Values estimated by a neural network for known or invented materials

According to an ML model of a learned potential, amorphous germanium-silicon-arsenic-antimony-tellurium (8 at.% Ge, 16 at.% Si, 22 at.% As, 10 at.% Sb and 44 at.% Te) has a volumetric mass density of 4.90 g cm⁻³.

According to ML-r²SCAN+rVV10 with HSE06 band edges, the body-centered cubic Mo(110)/monoclinic ZrO₂(110) interface (remark: this method failed a lab check) has an n-type Schottky barrier height of 1.27 eV.

According to ML-DFT (r2SCAN), crystalline V3ZrN4 on amorphous Al2O3 (remark: a learned potential made the glass) has a W_sep (unrelaxed) of 1.37 J m-2.

According to ML-DFT (r2SCAN), the (110) CaMg₃SO₃ surface (Cmmm, orthorhombic) has an ionization potential of 4.63 eV.

At the ML-DFT (r2SCAN) level, Ca₅Zr₁₀Al₆Si₉ (I4̄2m, tetragonal) shows a predicted bandgap of 0.00 eV.

According to ML-r²SCAN with HSE06 band edges, Mg2Cu on Ge(001) (remark: this method failed a lab check) has an n-type Schottky barrier height of 0.44 eV.

According to ML-DFT (r2SCAN), LiLa₃Ge₃ (Cmcm, orthorhombic) has an incompressibility of 57 GPa.

At the ML-DFT (r2SCAN) level, the (010) surface of Y8Pd3 (P-1) shows a workfunction of 3.00 eV.

At the ML-DFT (r2SCAN) level, amorphous Ta79Ba13Ge8 oxide (remark: a learned potential made the glass) shows a static dielectric constant of 17.2.

According to ML-hybrid DFT (HSE06), Cs₃Ca₂CdF₉ (P3̄m1, trigonal) has a predicted bandgap of 7.71 eV.

According to ML-r²SCAN+U+rVV10, BiCo₂GaS₅ (Cmcm, orthorhombic) has a predicted bandgap of 1.20 eV.

According to ML-r²SCAN, quasi-harmonic to first order, YNi₉Si₃ (C2/m, monoclinic) has a mean linear thermal expansion coefficient at 300 K from r2SCAN of 10.4 ppm/K.

At the ML-r²SCAN+rVV10 level, the (0001) SnPa₂O₆ surface (P3̄1m, trigonal) shows a surface energy of 0.25 J m-2.

According to ML-r²SCAN+rVV10 with HSE06 band edges, the orthorhombic SrSn(010)/cubic GaN(110) interface (remark: this method failed a lab check) has an n-type Schottky barrier height of 0.66 eV.

According to ML-DFT (r2SCAN), Ba₅Pu₄Te₂O₁₀ (P1̄, triclinic) has a mean κ_lat at 300 K with no phonon–isotope scattering (r2SCAN phonon BTE) of 1.81 W/m·K.

At the ML-r²SCAN+rVV10 with HSE06 band edges level, the cubic TbHg(110)/SiC(110) [F4̄3m] interface (remark: this method failed a lab check; 4f levels left out) shows an n-type Schottky barrier height of 0.65 eV.

According to ML-DFT (r2SCAN), TaCuBi (Pnma, orthorhombic) has an incompressibility of 63 GPa.

At the ML-r²SCAN+U level, Cs4MnVCl9 (Cc) shows an enthalpy of formation of -2.03 eV per atom.

At the ML-DFT (r2SCAN) level, Ag and In on each other's sites in Ag2InAl (P4/mmm) (charge: 0) shows an energy cost of swapping two nearby atoms of 0.15 eV.

According to ML-r²SCAN+rVV10 with HSE06 band edges, the 6H SiC(0001)A/tetragonal CuInS₂(101) interface has a VBO (film − the substrate) of -0.79 eV.

At the ML-RPBE level, the (112̄0) BiSbSe₃ surface (R3m, rhombohedral) shows a C adsorption energy (RPBE) of 4.53 eV.

According to ML-hybrid DFT (HSE06), YCuH₄ (P4/nbm, tetragonal) has a predicted bandgap of 1.06 eV.

At the ML-r²SCAN+rVV10 with HSE06 band edges level, CuAu(101) on LaPO4(010) (monazite structure) shows an n-type Schottky barrier height of 3.97 eV.

According to ML-DD-RSH-CAM, an As-on-Se antisite defect in MgAlAsSe (R3m, rhombohedral) (remark: further charges may be stable) has a (+1/0) thermodynamic transition level above the valence band edge of 0.34 eV.

According to ML-DD-RSH-CAM, substitutional Mg on the Ga site in GaAlSb₂ (P4̄m2, tetragonal) (remark: further charges may be stable) has a (0/-1) thermodynamic transition level above the valence band edge of 0.00 eV.

At the ML-r²SCAN+rVV10 with HSE06 band edges level, the TaC(100)–MoSi₂N₄ monolayer interface (remark: this method failed a lab check) shows an n-type Schottky barrier height of 0.01 eV.

According to ML-r²SCAN+rVV10, CsGdZnSe3 (Cmcm) (at 300 K) has an isotopically pure lattice thermal conductivity of 1.51 W/m·K.

According to ML-r²SCAN+rVV10 with HSE06 band edges, the cubic Rb₂PtCl₆(111)/tetragonal SrAu₂O₄(110) interface has a VBO (film − the substrate) of -0.99 eV.

At the ML-r²SCAN+rVV10 level, CsRbCuAs (P2₁/m, monoclinic) (temp. 300 K) shows an isotopically pure lattice thermal conductivity of 0.68 W/m·K.

According to ML-DFT (r2SCAN), crystalline Re₃W on an a-HfO₂ substrate, with 2 interfacial O atoms per nm² (remark: a learned potential made the glass) has a W_sep (unrelaxed) of 2.34 J m-2.

At the ML-r²SCAN with HSE06 band edges level, ZrNi2Ga on diamond(111) (remark: this method failed a lab check) shows an n-type Schottky barrier height of 4.11 eV.

At the ML-r²SCAN+rVV10 with HSE06 band edges level, C2/c LaNbO4(110) on R-3 CrGeTe3(0001) shows a VBO (film − the substrate) of -0.88 eV.